Values estimated by a neural network for known or invented materials (not simulated directly):

| Formula | Theory | Remark | Predicted electronic gap not counting tail states [eV] |
|---|---|---|---|
| amorphous As35S33Ge22Ga10 | ML-r²SCAN+D3 | a learned potential made the glass | 1.5 |